Estimated by a model fitted to DFT

crystal, space group, case, functional, migration barrier [eV]
ZrO2, P42/nmc, "Se migration by the interstitial mechanism, tetragonal, charge -2", surrogate r²SCAN, 1.23
ZnO, P63mc, "Mo migration by the interstitial mechanism, wurtzite, charge +3", ML-predicted r²SCAN, 1.15
GaAs, F-43m, "Cr migration by the interstitial mechanism, zinc-blende, charge +2", surrogate r²SCAN, 0.7
corundum Al2O3, R-3c, "Nb_i diffusion, 3+ charge state", estimated r²SCAN, 3.44